Surrogate-model predictions

CuAu-type NbIr(100) grown on orthorhombic CaSnO3(001) by ML-estimated r²SCAN+rVV10 (remark: this method failed a lab check: work of separation) → work of separation 3.67 J/m2
P42/nmc Nb4O5(100) on R-3m AgScO2(01-12) by ML-estimated r²SCAN+rVV10 (remark: this method failed a lab check: work of separation) → work of separation 1.84 J/m2
hexagonal Ho(0001) grown on cubic BaF2(110) by ML-estimated r²SCAN+rVV10 (remark: this method failed a lab check: work of separation) → work of separation 0.95 J/m2
hexagonal CaP(10-10) grown on zinc-blende AgI(110) by ML-estimated r²SCAN+rVV10 → work of separation 1.08 J/m2
CsCl-type YAg(111) grown on orthorhombic IrSi(011) by ML-estimated r²SCAN+rVV10 → work of separation 3.06 J/m2
MgCu2-type YPt2(110) grown on trigonal SiO2(10-10) by ML-estimated r²SCAN+rVV10 (remark: this method failed a lab check: work of separation) → work of separation 2.81 J/m2
orthorhombic Sr2PdO3(001) grown on cubic InP(111)B by ML-estimated r²SCAN+rVV10 → work of separation 0.85 J/m2
tetragonal Pt2Si(112) grown on cubic RbCl(110) by ML-estimated r²SCAN+rVV10 (remark: this method failed a lab check: work of separation) → work of separation 0.41 J/m2
R-3m PdCoO2(0001) on C2/c Nb2O5(100) by ML-estimated r²SCAN+rVV10 (remark: this method failed a lab check: work of separation) → work of separation 2.35 J/m2
R-3m PdCoO2(01-12) on P-6m2 MoP(0001) by ML-estimated r²SCAN+rVV10 → work of separation 3.57 J/m2
InSe(0001) (P63/mmc) grown on tetragonal ScVO4(100) by ML-estimated r²SCAN+rVV10 → work of separation 0.28 J/m2
tetragonal ZrS(001) grown on InSe(0001) (P63/mmc) by ML-estimated r²SCAN+rVV10 (remark: this method failed a lab check: work of separation) → work of separation 0.46 J/m2
Pm-3m TiRu(111) on P63/mmc Na3As(0001) by ML-estimated r²SCAN+rVV10 (remark: this method failed a lab check: work of separation) → work of separation 1.44 J/m2
F-43m YNiSb(100) on Fm-3m K2S(111) by ML-estimated r²SCAN+rVV10 → work of separation 0.74 J/m2
RuAl(110) on BN(0001) (layered boron nitride structure) by ML-estimated r²SCAN+rVV10 (remark: this method failed its lab check) → work of separation 0.67 J/m2
orthorhombic Cu2GeTe3(121) grown on trigonal SiO2(01-11) by ML-estimated r²SCAN+rVV10 (remark: this method failed a lab check: work of separation) → work of separation 0.88 J/m2